README: all listed values are machine-learned estimates of what the stated method would give and should not be cited as calculations or measurements. Some random noise has been added.

Entry for a film of W(110) on Nb2C(0001) (anti-CdI2 structure) with 7.1 F atoms per square nanometre at the interface (remark: not checked against measurements): surrogate r2SCAN work of separation (relaxed, with the impurity staying on whichever surface gives the lower energy) = 1.2 J/m2.
What does surrogate r2SCAN give for the work of separation (relaxed separated slabs minus the joined interface, per unit area, with the impurity on its preferred side) of Sb(0001) on Sr2TiO4(001) (K2NiF4 structure) with B impurities at 1.0e15 cm⁻² trapped beneath the film (remark: not checked against measurements)? about 0.42 J/m².
Note that the surrogate r2SCAN+rVV10 impurity-modified work of separation for the Pt(111)/CuAl2-type Ni2B(101) interface with 5.2 atoms/nm² of N (remark: this method has passed no lab check, and failed one on pairs that react) is 2.8 J/m².
Within the surrogate r2SCAN approximation, the segregation energy (minimum dopant energy over interface sites minus its energy within the semiconductor) for In on a host lattice site at the interface of Si(001) with an overlayer of amorphous Zr0.9Y0.1O1.95 (remark: an idealized interface; a learned potential made the glass) takes the value -0.4 eV.
The short answer is that the surrogate HSE06 neutral-state binding energy for substitutional C on the Te site paired with a single Se atom replacing Te at nearest-neighbour distance in zinc-blende CdTe is -0.4 eV.
The segregation energy per atom (most stable interface position minus a position inside the semiconductor) obtained with surrogate r2SCAN for an extra F atom between lattice sites at the boundary between Ge(111) and a film of Al (remark: an idealized interface) is about -2.0 eV.
Question: For a film of Al(001) on TiSi2(111) (C54 structure) with P impurities at 8.2e14 cm⁻² at the interface (remark: not checked against measurements), what is the work of separation (relaxed, with the impurity staying on whichever surface gives the lower energy) in surrogate r2SCAN? Answer: about 1.06 J/m2.
If surrogate r2SCAN is used for Hf5Ge3 (Mn5Si3 type) on SiGe(110) with an interstitial C atom at the interface (remark: an idealized interface), the resulting dopant segregation energy (best interface site relative to the semiconductor interior, negative if the interface is preferred) is -2.2 eV.
[surrogate HSE06] The pairing energy (isolated neutral defects minus neutral pair, positive if bound) for the 1NN complex of an interstitial Ti atom with the Bi_O substitutional defect in anatase TiO2 is 1.8 eV.
Method: surrogate HSE06; property: interstitial detachment energy (cost of moving the added interstitial far from the cluster, all species neutral); structure: Ge containing a single Ti interstitial attached to a complex of one vacancy and four Al on adjoining lattice sites; value: 2.4 eV.
As for a vacancy with one Sb and three S on neighbouring lattice sites in Si (Fd-3m) (remark: all defects neutral), the overall binding energy with surrogate HSE06 comes out at about 9.9 eV.
The entry for one Te atom in place of a host Sb atom paired with Ru occupying one Ga site at nearest-neighbour distance in zinc-blende GaSb records the surrogate HSE06 binding energy (energy released when two neutral defects form a neutral pair) as 0.27 eV.
For a defect pair in GaAs with an interstitial Mn atom next to one Au atom in place of a host Ga atom, the pair binding strength (energy by which the neutral pair lies below its separate neutral constituents) at the surrogate HSE06 level of theory is 1.89 eV.
For the C interstitial bound to the Ge2V complex in silicon, the interstitial trapping energy (energy before capture minus energy after, neutral charge states throughout) expected from surrogate HSE06 is 5.7 eV.
Result for one Cr atom in place of a host Si atom paired with vanadium on the Ge sublattice at nearest-neighbour distance in SiGe, ordered as zinc blende (the real alloy is random) (remark: all defects neutral), surrogate HSE06 level, pair binding energy: about 3.0 eV.
